Surrogate-model predictions

SiGe, ordered as zinc blende (the real alloy is random), first-neighbour pair formed by a single P atom replacing Si and the Al_Ge substitutional defect; surrogate HSE06; binding energy with the Fermi level at mid-gap 0.68 eV